Machine-learning estimates for known or invented materials (not simulated directly):

Q: What does ML-r2SCAN with HSE06 band edges give for an oxygen monovacancy in Mg₂SrO₃ (Immm, No. 71) (in the growth limit that most favours this defect) (remark: further charges may be stable)?
A: The formation energy with the Fermi level at midgap is 0.1 eV.